Estimates, from a fitted model

Each compound, then its ML-estimated formation enthalpy [eV/atom]
Sr₂ZrO₄ = -3.5
Nb2AlHg6F14 = -2.5
Rb₂NaCeCl₆ = -2.4
Ca₄HoSc₂Bi₃S₁₃ = -1.6
Sr2O3 (R-3) = -2.5
nitrate radical (NO₃) = -0.03
Sr4Mg2InN5 = -0.79
LiNiN₂ = -0.16
Br19K7Ru3 = -1.2
dysprosium(III) hydride (DyH₃) = -0.63
NbCu2 = -0.03
Na₂MnPCl₇ = -1.5
HfAl₁.₆Zn₁.₄ = -0.46
NaPrH₄ = -0.52
In₀.₉₁Bi₀.₀₉ = -0.06
Ag₂PtS₃ = -0.21
DyH₅ (#191) = -0.38
GeCl (#216) = -0.62
LaNi₀.₇Nb₀.₃O₃ = -2.9
NiPtO₃ = -0.9
Pr0.8Dy0.2CoO2.985 = -2.6
LiScH₂O₃ = -2.4
KHBr₂ = -1.3
caesium hexafluorophosphate (CsPF₆) = -3.0
vanadium digermanide (VGe₂) = -0.17
yttrium difluoride (YF₂) = -3.7
Na₃LiI₄ = -1.5
SiPtCo₂ = -0.41
CaPbSe3 = -1.0
Br₆Cs₂Si = -1.5
Na₃Tl₉FeTe₇ = -0.42
Ca₃S₄ (#12) = -2.0